Estimates, from a fitted model

Columns: ML-estimated static relative permittivity; ML-estimated enthalpy of formation [eV/at.]; ML-estimated bulk modulus [GPa]; ML-estimated Young's modulus [GPa]; ML-estimated Debye temperature [K]
Rb2CuO2 = 7.7 -1.2 36.1 39.5 220
CaAl4ZnO8 = 8.3 -3.2 120 135 560
SCl2O6 = 4.71 -0.31 11.0 17.0 190
NaTa0.72Nb0.28O3 = 85 -2.8 131 178 480
Sr3N0.92O0.06Sb0.92Bi0.08 = 25.2 -1.1 52 92 290
Ba5SnW2O13 = 21.0 -2.8 97 123 330
Ba0.2Sr1.8FeSi2O7 = 8.7 -3.1 99 105 450
Ta2MnSeO8 = 16.1 -2.4 85 112 340
CaLi(TcO4)3 = 7.5 -1.8 32.9 46.6 300
ScZn3CrSe3O12 = 9.7 -1.8 65 76 360
K2Sn0.8Hg0.2N6H12 = 6.4 -0.27 21.0 30.5 310
SeOCl2 = 5.5 -0.57 9.0 13.5 150
KAs3 = 10.7 -0.25 14.2 21.4 180
CuCo0.23Zn0.69Al0.16Si1.92O6 = 6.8 -2.4 115 132 520
ScAs3O9 = 8.1 -1.9 50.1 85 400
tetragonal NaB3 [I4/mcm] = 11.2 -0.15 86 151 810
TmAl9Fe4O21 = 14.6 -3.0 205 271 740
Sr5Ta1.63Nb2.37O15 = 36.6 -3.3 127 171 410
TiSnCl6 = 20.9 -1.5 20.1 26.8 200
Ca4LaSbAs2O5 = 19.1 -2.6 65 93 330
ScGaO3 = 14.6 -3.1 197 237 610
orthorhombic KNaMoH2O5 [Pbca] = 6.2 -1.8 26.7 37.1 310
SeI4 = 7.6 0.03 9.8 13.9 100
orthorhombic Mn0.2375Ni0.0125Zr0.25Hf0.25Sn0.25O2 [Pbcn] = 22.5 -2.8 188 229 490
Li3CaCr6BiO22 = 11.2 -1.9 48.3 52 330
tetragonal CoGaSeO6 [P42nm] = 11.1 -1.3 159 208 560
Sr3MoO6 = 21.1 -2.9 112 135 400
ScMn2VO6 [R3] = 17.9 -2.7 133 138 480
Sr4GdB3O10 = 10.7 -3.3 91 100 410
Nd0.85Y0.15ClO = 13.2 -3.5 87 104 320
CsBa4B2N5 = 16.6 -1.0 46.7 45.3 210
Cs3MoNO3 = 8.5 -1.7 24.5 25.9 160